Task: estimate the ML-r2SCAN+rVV10 with HSE06 band edges result for ZnGa2O4(110) grown on triclinic HfZrO4(101) [baddeleyite (-101)].
Answer: valence band offset ΔE_v (positive if lower in the substrate) -0.37 eV

Q: What does ML-r2SCAN+rVV10 with HSE06 band edges give for MgTe(10-10) grown on B6As(10-11)?
A: The valence band offset ΔE_v (positive if lower in the substrate) is 0.18 eV.

Task: estimate the ML-r2SCAN+rVV10 with HSE06 band edges result for BaF2(111) grown on BaHfN2(001), coincidence cell 2.
Answer: valence band offset ΔE_v (positive if lower in the substrate) -6.41 eV

Task: estimate the ML-r2SCAN+rVV10 with HSE06 band edges result for P-4m2 CdZnTe2(100) [zincblende (110)] on C2/m Ga2O3(100).
Answer: valence band offset ΔE_v (positive if lower in the substrate) 2.72 eV

Q: What does ML-r2SCAN+rVV10 with HSE06 band edges give for Fm-3m ThO2(111) on P-3m1 Mg3Sb2(0001), fit 2?
A: The valence band offset ΔE_v (positive if lower in the substrate) is -4.21 eV.

Q: What does ML-r2SCAN+rVV10 with HSE06 band edges give for ferroelectric orthorhombic HfO2(100) grown on BaO2(001)?
A: The valence band offset ΔE_v (positive if lower in the substrate) is -1.41 eV.

Task: estimate the ML-r2SCAN+rVV10 with HSE06 band edges result for Sc2Te3(001) grown on LaSeF(10-12).
Answer: valence band offset ΔE_v (positive if lower in the substrate) 1.64 eV

Task: estimate the ML-r2SCAN+rVV10 with HSE06 band edges result for I41/a NbO2(101) on Fddd Sc2Te3(001).
Answer: valence band offset ΔE_v (positive if lower in the substrate) -1.07 eV

Q: What does ML-r2SCAN+rVV10 with HSE06 band edges give for BaO(100) grown on Sm2O2Te(101) (remark: 4f levels left out)?
A: The valence band offset ΔE_v (positive if lower in the substrate) is -1.60 eV.

Task: estimate the ML-r2SCAN+rVV10 with HSE06 band edges result for BaZnOS(110) grown on Cu3VS4(100).
Answer: valence band offset ΔE_v (positive if lower in the substrate) 0.38 eV

Q: What does ML-r2SCAN+rVV10 with HSE06 band edges give for CaF2(111) grown on InSe(0001) [P63/mmc]?
A: The valence band offset ΔE_v (positive if lower in the substrate) is -3.88 eV.

Q: What does ML-r2SCAN+rVV10 with HSE06 band edges give for CuGaO2(01-12) grown on CaO(100)?
A: The valence band offset ΔE_v (positive if lower in the substrate) is 1.18 eV.

Q: What does ML-r2SCAN+rVV10 with HSE06 band edges give for CdP2(100) grown on K2PtCl4(001)?
A: The valence band offset ΔE_v (positive if lower in the substrate) is 1.48 eV.

Task: estimate the ML-r2SCAN+rVV10 with HSE06 band edges result for Ca2AsI(10-14) grown on SiSe2(100).
Answer: valence band offset ΔE_v (positive if lower in the substrate) 2.03 eV

Task: estimate the ML-r2SCAN+rVV10 with HSE06 band edges result for KCl(100) grown on K2PtCl6(100).
Answer: valence band offset ΔE_v (positive if lower in the substrate) -0.54 eV

Task: estimate the ML-r2SCAN+rVV10 with HSE06 band edges result for Ba2OTe(001) grown on SiO2(110) [I-42d].
Answer: valence band offset ΔE_v (positive if lower in the substrate) 4.15 eV

Task: estimate the ML-r2SCAN+rVV10 with HSE06 band edges result for cubic GeTe(111) grown on ZnGeO3(0001).
Answer: valence band offset ΔE_v (positive if lower in the substrate) 3.71 eV

Task: estimate the ML-r2SCAN+rVV10 with HSE06 band edges result for I-42d AgAlS2(101) on R-3c LaAlO3(10-14).
Answer: valence band offset ΔE_v (positive if lower in the substrate) 2.27 eV

Task: estimate the ML-r2SCAN+rVV10 with HSE06 band edges result for LaLuO3(100) grown on Si(100).
Answer: valence band offset ΔE_v (positive if lower in the substrate) -3.41 eV

Task: estimate the ML-r2SCAN+rVV10 with HSE06 band edges result for AgInO2(01-12) grown on BaZnO2(01-12).
Answer: valence band offset ΔE_v (positive if lower in the substrate) 0.39 eV

Task: estimate the ML-r2SCAN+rVV10 with HSE06 band edges result for CdP2(110) grown on Zn2SnO4(100) [spinel (110)].
Answer: valence band offset ΔE_v (positive if lower in the substrate) 1.83 eV

Q: What does ML-r2SCAN+rVV10 with HSE06 band edges give for RbHoO2(10-14) grown on BeS(110) (remark: 4f levels left out)?
A: The valence band offset ΔE_v (positive if lower in the substrate) is -0.03 eV.

Q: What does ML-r2SCAN+rVV10 with HSE06 band edges give for hexagonal BN(0001) grown on Si(100), coincidence cell 3?
A: The valence band offset ΔE_v (positive if lower in the substrate) is -1.92 eV.

Q: What does ML-r2SCAN+rVV10 with HSE06 band edges give for P3121 Te(10-10) on P4/nmm ThOSe(001)?
A: The valence band offset ΔE_v (positive if lower in the substrate) is 1.26 eV.